ML estimates for materials that may not exist

ML-DFT (r2SCAN) predicts that NbTiHf₂ intermetallic (Imma) has a CIELAB lightness L* of 78.2. ML-DFT (r2SCAN) gives ZnBeTe2 (I-42d) a vibrational Helmholtz free energy at 600 K of -151 meV atom⁻¹. ML-r2SCAN + SOC gives C₁₄Li₂₂Zn₂N₆O₁₂ (P1̄) a linear-in-k valence-band spin-splitting parameter of 0.0000 eV Å. ML-DFT (r2SCAN) predicts that potassium lithium iron hydride (KLi₃FeH₆) (R3̄m) has a hole DOS mass m_dh of 29.6 mₑ. ML-DD-r2SCANH with spin-orbit coupling predicts that HfTiV₂NiO₁₀ (P4̄2₁m) has an excess of the smallest direct bandgap over the fundamental bandgap at the DD-r2SCANH level of 0.019 eV. ML-HSE06, of the electrons alone, at long wavelengths gives cadmium tantalum oxide (Cd₂Ta₂O₇) (Fd3̄m) a linear birefringence of 0.000. ML-r2SCAN+U gives magnesium copper oxide (MgCuO₂) (R3̄m) a zero-point vibrational energy (ZPVE) of 65.7 meV atom⁻¹. ML-DFT (r2SCAN) gives Rh₉Pt intermetallic (R3̄) a modulus of elasticity in tension of 398 GPa. ML-DFT (r2SCAN) gives zirconium hafnium phosphide (Zr₃HfP₅) (P6₃/mcm) a reflectivity at 633 nm of 48.6 %. ML-r2SCAN+rVV10 gives Na₂SrSc₂UO₈ (Cmcm) a conduction-band density-of-states effective mass of 25.9 mₑ. ML-DFT (r2SCAN) predicts that Y3RhAl2 (P4/mmm) has a cohesion energy calculated with SO coupling of 4.69 eV atom⁻¹. ML-DFT (r2SCAN) gives rubidium sodium lanthanum arsenide (Rb₄Na₈La₃As₇) (P1) a theoretical density of 3.74 g/cm³.